# Values estimated by a neural network for real and hypothetical materials

We ran ML-r2SCAN+rVV10 on P63/mmc MoSe2(0001) on P-3m1 CaMg2Sb2(0001) (remark: this method failed a lab check) and found that its W_sep is 0.41 J/m². We ran ML-r2SCAN+rVV10 on Fd-3m Bi2Ru2O7(100) on Pna21 CdP2(110), fit 2 (remark: this method failed a lab check) and found that its W_sep is 1.22 J/m². When InP(100) on top of ZnGa2O4(110) is calculated with ML-r2SCAN+rVV10 (remark: this method failed a lab check), the W_sep is 1.44 J/m². We ran ML-r2SCAN+rVV10 on MoP(0001) on top of TmTl(111) (remark: this method failed a lab check) and found that its W_sep is 3.39 J/m². When R-3m CuGaO2(01-12) on Pm-3m SrTiO3(110) is calculated with ML-r2SCAN+rVV10 (remark: this method failed a lab check), the W_sep is 1.04 J/m². We ran ML-r2SCAN+rVV10 on R-3m Bi2Te2Se(0001) on F-43m GaAs(100), fit 2 (remark: this method failed a lab check) and found that its W_sep is 0.34 J/m². When PtSb(10-11) on top of Mo(110) is calculated with ML-r2SCAN+rVV10 (remark: this method failed a lab check), the W_sep is 3.45 J/m². When Sr4P2O(001) on top of Ir2P(100), lattice match 2 is calculated with ML-r2SCAN+rVV10 (remark: this method failed a lab check), the W_sep is 2.37 J/m². We ran ML-r2SCAN+rVV10 on Si3Ge(112) [diamond structure (110)] on top of cubic ZnO(100) (remark: this method failed a lab check) and found that its W_sep is 1.45 J/m². We ran ML-r2SCAN+rVV10 on BaNb7O9(001) on top of CoSi(100) (remark: this method failed a lab check) and found that its W_sep is 1.75 J/m². When CuAu(001) on top of ZnO(10-10) is calculated with ML-r2SCAN+rVV10 (remark: this method failed a lab check), the W_sep is 1.94 J/m². We ran ML-r2SCAN+rVV10 on Pd(110) on top of Lu2O3(110) (remark: this method failed a lab check) and found that its W_sep is 1.84 J/m². When LaH2(111) on top of Ba3SnO(100) is calculated with ML-r2SCAN+rVV10 (remark: this method failed a lab check), the W_sep is 0.90 J/m². When W5Si3(110) on top of MnTe(0001) is calculated with ML-r2SCAN+rVV10 (remark: this method failed a lab check), the W_sep is 1.72 J/m². We ran ML-r2SCAN+rVV10 on P4/nmm BiOI(001) on R-3 ZnSnF6(01-12) (remark: this method failed a lab check) and found that its W_sep is 0.14 J/m². We ran ML-r2SCAN+rVV10 on TiSi2(001) [Fddd] on top of LuTaO4(010) (remark: this method failed a lab check) and found that its W_sep is 1.08 J/m². When InSb(100) on top of TiNiSn(110) is calculated with ML-r2SCAN+rVV10 (remark: this method failed a lab check), the W_sep is 2.01 J/m². When Nb5Se4(110) on top of BaHCl(001) is calculated with ML-r2SCAN+rVV10 (remark: this method failed a lab check), the W_sep is 0.43 J/m². We ran ML-r2SCAN+rVV10 on Ca4Sb2O(001) on top of MgSb2O6(001), lattice match 2 (remark: this method failed a lab check) and found that its W_sep is 2.16 J/m². When P63/mmc MoTe2(0001) on Fm-3m SrTe(100) is calculated with ML-r2SCAN+rVV10 (remark: this method failed a lab check), the W_sep is 0.32 J/m². When P6/mmm VB2(10-11) on F-43m BN(110) is calculated with ML-r2SCAN+rVV10 (remark: this method failed a lab check), the W_sep is 1.49 J/m². We ran ML-r2SCAN+rVV10 on TiCoSb(110) on top of ThOS(001) (remark: this method failed a lab check) and found that its W_sep is 1.38 J/m². When Pb2ZrTiO6(110) [perovskite (100)] on top of PtS(110) is calculated with ML-r2SCAN+rVV10 (remark: this method failed a lab check), the W_sep is 1.12 J/m². When NbIr(101) on top of ZrS2(0001) is calculated with ML-r2SCAN+rVV10 (remark: this method failed a lab check), the W_sep is 1.75 J/m².